* Mn₅Si₂B [I4/mcm], manganese vacancy migration, path: the easiest: ML-r²SCAN on a learned potential's paths barrier height for migration 1.79 eV
* amorphous La62Al38 oxide: ML-DFT-r2SCAN (remark: a learned potential made the glass) static relative permittivity 19.5